Neural-network predictions.

Calculations on As1 La5 S2 Te3 (P3m1, trigonal) with ML-r2SCAN+rVV10 yield a ħω_p (max) of 2.6 eV.
Calculations on LaCd5Al7 intermetallic (Imm2, orthorhombic) with ML-r²SCAN yield a ħω_p (max) of 5.6 eV.
Calculations on YPd2Zn3 intermetallic (P6/mmm, hexagonal) with ML-r²SCAN yield a ħω_p (max) of 7.0 eV.
Calculations on Mg5Al2Sb6 (Pbam) with ML-r2SCAN+rVV10 yield a ħω_p (max) of 1.6 eV.